Estimates for ideal, clean interfaces

ML-r2SCAN+rVV10 gives tetragonal V3B2(100) deposited on orthorhombic Sr3P4(110) (remark: this method failed a lab check: work of separation) an ideal work of separation (W_sep) of 2.78 J/m2.

ML-r2SCAN+rVV10 predicts that orthorhombic TaB(010) deposited on hexagonal ZrNi3(10-10) has an ideal work of separation (W_sep) of 5.38 J/m2.

ML-r2SCAN+rVV10 predicts that trigonal Ta2C(0001) deposited on rhombohedral RbLuSe2(10-14) (remark: this method failed a lab check: work of separation) has an ideal work of separation (W_sep) of 1.15 J/m2.

ML-r2SCAN+rVV10 gives orthorhombic NiB(110) deposited on orthorhombic TiGe2(010) an ideal work of separation (W_sep) of 2.62 J/m2.

ML-r2SCAN+rVV10 predicts that cubic TmTl(111) deposited on trigonal Ti6O(10-10) has an ideal work of separation (W_sep) of 3.04 J/m2.

ML-r2SCAN+rVV10 predicts that hexagonal LaCu2(10-11) deposited on cubic KMgF3(100) (remark: this method failed a lab check: work of separation) has an ideal work of separation (W_sep) of 0.85 J/m2.

ML-r2SCAN+rVV10 predicts that orthorhombic InS(010) deposited on monoclinic Ga4GeO8(20-1) has an ideal work of separation (W_sep) of 0.88 J/m2.

ML-r2SCAN+rVV10 predicts that CuZn(110) on B-ended CuAl2-structured Mo2B(001) (remark: this method has passed no lab check, and failed one on pairs that react) has a separation work of 3.16 J/m2.

ML-r2SCAN+rVV10 gives orthorhombic ScSi(010) deposited on trigonal CaMg2N2(0001) (remark: this method failed a lab check: work of separation) an ideal work of separation (W_sep) of 1.15 J/m2.

ML-r2SCAN+rVV10 gives R-3 MgPdF6(01-12) on Pbca HfO2(010) an ideal work of separation (W_sep) of 1.49 J/m2.

ML-r2SCAN+rVV10 gives hexagonal TaSi2(0001) deposited on trigonal Tm2O2S(0001) (remark: this method failed a lab check: work of separation) an ideal work of separation (W_sep) of 1.77 J/m2.

ML-r2SCAN+rVV10 predicts that cubic TmAu(111) deposited on trigonal TiSe2(0001) has an ideal work of separation (W_sep) of 1.87 J/m2.

ML-r2SCAN+rVV10 predicts that tetragonal Ti2N(110) deposited on cubic ZrRh3(110) has an ideal work of separation (W_sep) of 5.43 J/m2.

ML-r2SCAN+rVV10 gives hexagonal WB2(10-12) deposited on rhombohedral InF3(01-12) (remark: this method failed a lab check: work of separation) an ideal work of separation (W_sep) of 1.34 J/m2.

ML-r2SCAN+rVV10 predicts that C2/m Pt3Si(10-1) on R-3 MnTiO3(01-12) (remark: this method failed a lab check: work of separation) has an ideal work of separation (W_sep) of 1.54 J/m2.

ML-r2SCAN+rVV10 predicts that cubic Co2MnSi(110) deposited on tetragonal SnO2(100) (remark: this method failed a lab check: work of separation) has an ideal work of separation (W_sep) of 2.03 J/m2.

ML-r2SCAN+rVV10 gives P21 Te2O5(100) on Pnnm Bi2O2S(021) an ideal work of separation (W_sep) of 0.61 J/m2.

ML-r2SCAN+rVV10 predicts that tetragonal RuO2(100) deposited on hexagonal WB2(0001) has an ideal work of separation (W_sep) of 4.78 J/m2.

ML-r2SCAN+rVV10 predicts that orthorhombic Ca3SiO(110) deposited on hexagonal WS2(0001) has an ideal work of separation (W_sep) of 0.68 J/m2.

ML-r2SCAN+rVV10 gives cubic Ir2P(110) deposited on cubic HfC(100) an ideal work of separation (W_sep) of 2.65 J/m2.

ML-r2SCAN+rVV10 predicts that cubic BaSe(100) deposited on rhombohedral Y6WO12(11-20) has an ideal work of separation (W_sep) of 0.89 J/m2.

ML-r2SCAN+rVV10 gives Fm-3m Li3Sb(111) on Fm-3m ThO2(111) an ideal work of separation (W_sep) of 0.62 J/m2.

ML-r2SCAN+rVV10 gives tetragonal CoPt(001) deposited on cubic LaPt2(111) an ideal work of separation (W_sep) of 3.6 J/m2.

ML-r2SCAN+rVV10 gives Pt(001) on cubic perovskite-structured KMgF3(110) (remark: this method failed a lab check: a work of adhesion's change between two substrates) a separation work of 0.55 J/m2.